Estimated by a model fitted to DFT

Diffusing Al interstitials with charge -1 in α-quartz SiO2 was studied in estimated HSE06, where its migration barrier equals 1.42 eV.

The Cu_Ga-Li_Ga pair in cubic GaAs was studied in ML-predicted HSE06 (remark: shallow levels aren't counted), where its transition level above valence band (-1/-2) equals 0.38 eV.

Within ML-predicted HSE06, the H interstitial in the +1 charge state in zinc-blende ZnTe is found to have a migration barrier of 0.57 eV.

Within ML-estimated HSE06, the Co interstitial immediately neighbouring P on the O sublattice in quartz-type GeO2 is found to have a binding energy for all-neutral constituents of 3.37 eV.

The nearest-neighbour pair of an interstitial Cr atom and an interstitial Fe atom in diamond was studied in ML-HSE06, where its fixed-charge binding energy for Cr_i(+1) + Fe_i(0) → Cr_i–Fe_i(+1) equals 2.02 eV.

The Cr interstitial as a nearest neighbour of Al on the Ga sublattice in β-Ga2O3 was studied in surrogate HSE06, where its reaction energy gain for Al_Ga(0) + Cr_i(+2) → Al_Ga–Cr_i(+2) equals 0 eV.

Se on O's site next to W on Hf's site in monoclinic HfO2 was studied in ML-HSE06 (remark: shallow levels aren't counted), where its ε(+1/0) measured down from the conduction band edge equals 2.36 eV.

Carbon substituting for indium adjacent to vanadium at an interstitial site in InP was studied in ML-estimated HSE06 (remark: shallow levels aren't counted), where its (0/-1) CTL above the VBM equals 1.26 eV.

The Lu_Al substitutional defect directly beside Y on the Al sublattice in wurtzite AlN was studied in ML-predicted HSE06 (remark: shallow levels aren't counted), where its E(+1/0) − E_VBM equals 0.21 eV.

Within ML-predicted HSE06, the Sc_Ga-Fe_i complex in wurtzite GaN [P63mc] (remark: shallow levels aren't counted) is found to have a transition level for +1/0 relative to the VBM of 2.59 eV.

Within estimated HSE06, an extra, interstitial H atom beside C in place of one O atom in rutile SnO2 is found to have a binding energy (positive if they attract) (C_O(+6) + H_i(+1) → C_O–H_i(+7)) of -1.63 eV.

A single Ga atom replacing N and La on the Si sublattice on neighbouring sites in β-Si3N4 was studied in ML-predicted HSE06, where its pair binding energy (Ga_N(-1) + La_Si(-1) → Ga_N–La_Si(-2)) equals -0.07 eV.